| crystal | symmetry | theory | remark | highest-frequency Γ mode without LO–TO splitting [cm⁻¹] |
|---|---|---|---|---|
| LaCo<sub>4</sub>As<sub>12</sub> | No. 204 | ML-r²SCAN | without LO-TO splitting | 269 |